A fitted model's guesses for real and hypothetical materials (not simulated directly).

compound; symmetry; system; functional; result
yttrium tungsten nitride (Y2W7N10); I4/mmm; Vac(N) (q = 0) center; ML-r²SCAN; total magnetic moment difference (cell with one vacancy minus perfect cell) 0.004 Bohr magnetons
cerium zirconium scandium nitride (Ce4Zr3Sc3N10); I4/mmm; -; ML-r²SCAN; energy advantage of parallel spin alignment over the best alternative arrangement -3 meV per magnetic atom